Machine-learning estimates, not calculations

With surrogate r²SCAN+rVV10, we obtain for Immm RbO(011) on R-3m RbTbSe2(10-14) a work of separation (WoS) of 0.5 J/m^2.